Values estimated by a neural network for possibly hypothetical materials (not first-principles results):

We ran ML-r²SCAN+U+rVV10 on In2CrI2Cl2 [Cmce] and found that its distance to the next valence band of its spin is 0.190 eV. When monoclinic Ba2CuZnCo2F14 [C2/c] is calculated with ML-r²SCAN+U, the distance to the next valence band of its spin is 0.003 eV. When Sr2MnVO6 [P-1] is calculated with ML-r²SCAN+U, the distance to the next valence band of its spin is 0.728 eV. When tetragonal Fe(BH4)2 [P-4n2] is calculated with ML-DFT-r2SCAN, the distance to the next valence band of its spin is 0.021 eV. When cubic Rb4LiNp3O12 (rubidium lithium neptunium oxide) [Im-3m] is calculated with ML-DFT-r2SCAN, the distance to the next valence band of its spin is 0.189 eV. We ran ML-r²SCAN+U on trigonal PbSrVF6 (lead strontium vanadium fluoride) [P-31c] and found that its distance to the next valence band of its spin is 0.000 eV. When Sr9Ca5Ti4Ru2O26 [R32] is calculated with ML-DFT-r2SCAN, the distance to the next valence band of its spin is 0.208 eV. We ran ML-r²SCAN+U on triclinic In4CuO4 (indium copper oxide) [P-1] and found that its distance to the next valence band of its spin is 0.278 eV.